Approximate values from a learned model for real and hypothetical materials (not calculations)

1. TiAl2Br8 (C2/c): ML-r2SCAN+U+rVV10 and HSE06 lattice contribution to the permittivity ε_latt 1.52
2. Rb2BaFeCrO8 (R3m): ML-r2SCAN+U and HSE06 lattice contribution to the permittivity ε_latt 5.8
3. ordered Cs1.5Rb1.5ClO5 (P21/c): ML-r²SCAN lattice contribution to the permittivity ε_latt 4.6
4. Mg2BaP2 (R3): ML-r2SCAN and r2SCAN+rVV10 lattice contribution to the permittivity ε_latt 6.9
5. LuBi2O4Br (P4/mmm): ML-r²SCAN lattice contribution to the permittivity ε_latt 19.3
6. MgF2 (P-3m1): ML-r2SCAN and r2SCAN+rVV10 lattice contribution to the permittivity ε_latt 2.84
7. Rb2Be3S4 (Ibam): ML-r²SCAN lattice contribution to the permittivity ε_latt 3.79
8. Ag7P10I (P-31m): ML-r²SCAN lattice contribution to the permittivity ε_latt 2.15
9. VNb3O6 (R-3): ML-PBEsol+U lattice contribution to the permittivity ε_latt 8.0
10. Sr3Hf2Sb6Pt5 (I-4): ML-r²SCAN lattice contribution to the permittivity ε_latt 6.1
11. BaLaAgSPo2 (Cmcm): ML-r2SCAN and r2SCAN+rVV10 lattice contribution to the permittivity ε_latt 8.1
12. TcFe2CoO6 (R3): ML-PBEsol+U lattice contribution to the permittivity ε_latt 11.4
13. InScS3 (Cmc21): ML-r2SCAN and r2SCAN+rVV10 lattice contribution to the permittivity ε_latt 6.5
14. Zn2Ba2Sb2O (P63/mmc): ML-r2SCAN and r2SCAN+rVV10 lattice contribution to the permittivity ε_latt 7.9
15. TiNbP3O12 (R3c): ML-r²SCAN lattice contribution to the permittivity ε_latt 9.4
16. ZnNd2CdS5 (P-1): ML-r²SCAN lattice contribution to the permittivity ε_latt 11.8